Rough figures, taken from calculations and perturbed at random

4H-SiC (space group P63mc), nearest-neighbour configuration of the Si vacancy and F on the C sublattice by approximate HSE06 (remark: v_Si can rearrange into a lower defect) → neutral complex dissociation energy 5.6 eV
α-Al2O3, H interstitial directly beside the O vacancy by approximate HSE06 → pair binding energy at total charge -1 0.59 eV
monoclinic ZrO2 (space group P21/c), nearest-neighbor pair of a Ti atom occupying a Zr site and C on the O site by approximate HSE06 → binding energy (positive if they attract) (between neutral defects) 0.79 eV